Estimated by a model fitted to DFT

{"formula": "4H-SiC", "case": "F on C's site next to Mg on Si's site", "xc": "estimated HSE06", "binding energy when E_F lies at mid-gap [eV]": 3.4}
{"formula": "HfO2", "sg": "Pca21", "case": "C_O-Be_i complex", "xc": "surrogate HSE06", "charge-neutral pair binding energy [eV]": 4.69}
{"formula": "β-Si3N4", "case": "B_Si substitution next to interstitial Fe", "xc": "estimated HSE06", "defect-pair binding energy for B_Si(0) + Fe_i(+1) → B_Si–Fe_i(+1) [eV]": 2.07}
{"formula": "zircon (ZrSiO4)", "case": "substitutional tantalum on the silicon sublattice beside lanthanum on the zirconium site", "xc": "ML-estimated HSE06", "binding energy (positive if they attract) (Fermi level at the valence band's top) [eV]": 0.01}
{"formula": "diamond cubic Si", "case": "P on Si's site next to interstitial Si", "xc": "ML-HSE06", "binding energy of the complex formed via P_Si(+1) + Si_i(-1) + e⁻ → P_Si–Si_i(-1) [eV]": 1.51}
{"formula": "α-quartz SiO2", "case": "C_i-O_i pair", "xc": "estimated HSE06", "binding energy for E_F pinned at mid-gap [eV]": 4.18}
{"formula": "wurtzite GaN", "sg": "P63mc", "case": "Y on Ga's site next to a vacancy of Ga", "xc": "ML-estimated HSE06", "binding energy of the pair in charge state +1 [eV]": 0.46}
{"formula": "hafnon (HfSiO4)", "case": "nearest-neighbor pair of a Mn_Si substitution and a Cl_O substitution", "xc": "surrogate HSE06", "association energy for Cl_O(+1) + Mn_Si(+2) → Cl_O–Mn_Si(+3) [eV]": -0.15}
{"formula": "tungstenite (WS2)", "sg": "P63/mmc", "case": "vacancy on the S sublattice immediately neighbouring Cd on the W sublattice", "xc": "ML-estimated HSE06", "fixed-charge binding energy (q = -3) [eV]": 0.49}
{"formula": "zinc-blende GaAs", "sg": "F-43m", "case": "gallium-site iron next to an interstitial vanadium atom", "xc": "ML-predicted HSE", "binding energy (energy released on pairing) for neutral pair from neutral constituents [eV]": 1.42}
{"formula": "rutile SnO2", "sg": "P42/mnm", "case": "Si substituting for Sn next to Y in place of one Sn atom", "xc": "ML-predicted HSE06", "energy released by the reaction Si_Sn(0) + Y_Sn(0) → Si_Sn–Y_Sn(0) [eV]": 0.86}
{"formula": "zinc-blende InP", "case": "Si on the P site beside an O atom occupying a P site", "xc": "estimated HSE06", "binding energy for all-neutral constituents [eV]": 1.56}